Estimates, from a fitted model

Each compound, then its ML-estimated Debye temperature [K]
Zr-Pt-Os compound Zr2Pt0.29Os0.71 | 256
As6 Pd20 Pr3 | 230
Sn0.784Fe0.196Sb0.81Se1.21 | 203
SmH4Co | 428
orthorhombic neodymium indium selenide NdInSe3 (Pnma) | 219
samarium hafnium oxide Sm2Hf2O7 | 459
Ni-Ru compound Ni0.06Ru0.94 | 526
Ni-Ta compound Ni7Ta3 | 367
O9 P2 Si1 Ti1 | 517
Bi2Te2.68Se0.32 | 161
SrIr2Si2 | 329
tetragonal Ca2 Cu1 S6 Te1 (I4/m) | 275
Co-Pb compound CoPb2 | 179
RbCuZrCa3 | 171
Hf0.4Ti0.6 | 284
Ti4Pd2O | 312
hexagonal niobium tin selenide NbSnSe2 (P63/mmc) | 213
nickel tin oxide Ni2SnO4 | 494
Cu-Sn compound Cu2Sn3 | 242
Nb-Fe-Ni compound Nb2FeNi | 351
tetragonal B2 Ge1 W5 (I4/mcm) | 404
tetragonal lanthanum aluminum silicide LaAl2Si4 (I4/mmm) | 398
ytterbium cobalt mercury antimonide YbCoHg2Sb5 | 173
Mg0.92Ge0.0266Si0.8614Cu0.192 | 500